Surrogate-model predictions

Cu (111) on a TiC (100) substrate
functional: ML-predicted r2SCAN+rVV10
work of separation per unit area: 2.5 J m-2

SrSe (100) on a BAs (100) substrate
functional: ML-predicted r2SCAN+rVV10
work of separation per unit area: 0.3 J m-2

Fe$_{3}$O$_{4}$ (100) on a BaCu$_{2}$O$_{2}$ (001) substrate
functional: ML-predicted r2SCAN+rVV10
remark: this method failed a lab check: work of separation
work of separation per unit area: 1.5 J m-2

Ni$_{3}$B (010) on a La$_{2}$O$_{2}$Te (102) substrate
functional: ML-predicted r2SCAN+rVV10
remark: this method failed a lab check: work of separation
work of separation per unit area: 1.7 J m-2

HfSiS (001) on a Cu (111) substrate
functional: ML-predicted r2SCAN+rVV10
work of separation per unit area: 1.2 J m-2

UO$_{2}$F$_{2}$ (0001) on a SiO$_{2}$ (001) [P4$_{1}$2$_{1}$2] substrate
functional: ML-predicted r2SCAN+rVV10
work of separation per unit area: 1.2 J m-2

ScAl$_{3}$ (110) on a LaB$_{6}$ (111) substrate
functional: ML-predicted r2SCAN+rVV10
work of separation per unit area: 1.7 J m-2

Ti$_{2}$O (10$\bar{1}$0) on a hexagonal GaN (11$\bar{2}$0) substrate
functional: ML-predicted r2SCAN+rVV10
remark: this method failed a lab check: work of separation
work of separation per unit area: 3.6 J m-2

HfB$_{12}$ (100) on a NaTlO$_{2}$ (10$\bar{1}$4) substrate
functional: ML-predicted r2SCAN+rVV10
remark: this method failed a lab check: work of separation
work of separation per unit area: 1.5 J m-2

V$_{2}$AlC (0001) on a Li (100) substrate
functional: ML-predicted r2SCAN+rVV10
work of separation per unit area: 2.1 J m-2

PdCoO$_{2}$ (0001) on a SrMg (100) substrate
functional: ML-predicted r2SCAN+rVV10
work of separation per unit area: 4.4 J m-2

Rb2PtC2(10-10) deposited on BaSnF6(10-10)
functional: ML-predicted r2SCAN+rVV10
work of separation per unit area: 0.4 J m-2

Ru$_{7}$B$_{3}$ (11$\bar{2}$0) on a V$_{3}$Ge (110) substrate
functional: ML-predicted r2SCAN+rVV10
work of separation per unit area: 6.4 J m-2

Au (001) coating on MoB (110)
functional: ML-predicted r2SCAN+rVV10
remark: this method has passed no lab check, and failed one on pairs that react
interface separation energy: 2.6 J m-2

TaB$_{2}$ (0001) on a SrSb$_{2}$O$_{6}$ (11$\bar{2}$0) substrate
functional: ML-predicted r2SCAN+rVV10
remark: this method failed a lab check: work of separation
work of separation per unit area: 4.3 J m-2

Pa-3 CoS2(100) on I4/mmm Gd2BiO2(001)
functional: ML-predicted r2SCAN+rVV10
work of separation per unit area: 3.2 J m-2

I41/amd YSi2(001) on P4/nmm AgLaOS(001)
functional: ML-predicted r2SCAN+rVV10
remark: this method failed a lab check: work of separation
work of separation per unit area: 2 J m-2

ZrIr$_{3}$ (100) on a SrSnO$_{3}$ (010) substrate
functional: ML-predicted r2SCAN+rVV10
remark: this method failed a lab check: work of separation
work of separation per unit area: 3.5 J m-2

SrBi$_{2}$Ta$_{2}$O$_{9}$ (100) on a Na$_{3}$AgO$_{2}$ (001) substrate
functional: ML-predicted r2SCAN+rVV10
work of separation per unit area: 0.7 J m-2

Ta$_{5}$Si$_{3}$ (211) on a Ge$_{4}$As$_{2}$Te$_{7}$ (0001) substrate
functional: ML-predicted r2SCAN+rVV10
remark: this method failed a lab check: work of separation
work of separation per unit area: 2.2 J m-2

TaNi$_{3}$ (001) on a BaMoO$_{3}$ (111) substrate
functional: ML-predicted r2SCAN+rVV10
work of separation per unit area: 3.2 J m-2

CoGa$_{3}$ (111) on a Pt$_{2}$B (0001) substrate
functional: ML-predicted r2SCAN+rVV10
work of separation per unit area: 3.2 J m-2

CdGeAs$_{2}$ (100) on a tetragonal GeO$_{2}$ (110) substrate
functional: ML-predicted r2SCAN+rVV10
work of separation per unit area: 0.8 J m-2

YAg (111) on a Zr$_{3}$O (0001) substrate
functional: ML-predicted r2SCAN+rVV10
work of separation per unit area: 2.8 J m-2

KNdTe$_{2}$ (10$\bar{1}$4) on a cubic ZnS (110) substrate
functional: ML-predicted r2SCAN+rVV10
work of separation per unit area: 0.4 J m-2

TiAl (101) on an AuSn (0001) substrate
functional: ML-predicted r2SCAN+rVV10
work of separation per unit area: 2.7 J m-2

Pm-3m ScRh3(100) on F-43m InAs(100)
functional: ML-predicted r2SCAN+rVV10
remark: this method failed a lab check: work of separation
work of separation per unit area: 3.5 J m-2

Ca (100) on a BaCl$_{2}$ (001) substrate
functional: ML-predicted r2SCAN+rVV10
remark: this method failed a lab check: work of separation
work of separation per unit area: 0.5 J m-2